Machine-learning estimates, not calculations

4H-carborundum (space group P6_3mc, no. 186), B_C-Mg_Si associate by ML-HSE06 (remark: shallow levels aren't counted) => (+1/+2) defect level below the bottom of the conduction band 3.03 eV
α-quartz silicon(IV) oxide, Cu_i-H_i associate by ML-HSE06 (remark: shallow levels aren't counted) => (0/+2) defect level above the top of the valence band 3.42 eV
hexagonal gallium mononitride, Cu_Ga-Zn_Ga associate by ML-HSE06 (remark: shallow levels aren't counted) => (0/+1) defect level above the top of the valence band 0.02 eV
α-Al2O3 (space group R-3c), Fe on Al's site next to interstitial Cl by ML-HSE06 => pairing energy (isolated defects minus complex) for Fermi energy at the valence band edge -0.89 eV
HfO2 (space group Pca21), In migration by the interstitial mechanism, polar orthorhombic, charge +3 by estimated HSE06 => migration barrier 2.17 eV
wurtzite beryllium monoxide, Cd_Be-Ti_Be associate by ML-HSE06 => pairing energy (isolated defects minus complex) for Cd_Be (q = 0) + Ti_Be (q = 0) → (Cd_Be–Ti_Be) (q = 0) 0.41 eV
α-quartz GeO2 (space group P3121), Ta on Ge's site next to interstitial H by estimated HSE06 => pairing energy (isolated defects minus complex) for Ta_Ge (q = +1) + H_i (q = -1) → (Ta_Ge–H_i) (q = 0) 1.85 eV
beta-trisilicon tetranitride (space group P6_3/m, no. 176), Fe_Si-Li_Si associate by estimated HSE06 => pairing energy (isolated defects minus complex) for Fe_Si (q = -1) + Li_Si (q = -2) → (Fe_Si–Li_Si) (q = -3) -0.34 eV